Learned estimates of DFT results for real and hypothetical materials:

Within ML-r2SCAN+rVV10, a film of Ru (0001) on Ti2N (110) (remark: this method failed a lab check) is found to have an interfacial work of separation of 4.1 J/m².

Oxygen replacing fluorine in orthorhombic YF3 (yttrium(III) fluoride) (space group Pnma) was studied in ML-HSE06 (remark: further charges may be stable), where its trap level E_t − E_v (0/-) equals 4.3 eV.